# Estimates from a network trained on simulations (not calculations)

Al5 Bi1 Mg2 Te9 Zn1 in No. 1 by ML-r2SCAN+rVV10 → formation energy -0.58 eV per atom
Zr<sub>2</sub>Rh/c-BN(110) Schottky junction by ML-DFT-r2SCAN → interface energy 2.42 J/m²
TiC(100) deposited on NaCl(100) by ML-r2SCAN+rVV10 with HSE06 band edges (remark: this method failed a lab check) → electron barrier 3.19 eV
Ga1 Hg3 Mn2 Nb6 S16 in No. 65 by ML-DFT-r2SCAN → plasma frequency 1.39 eV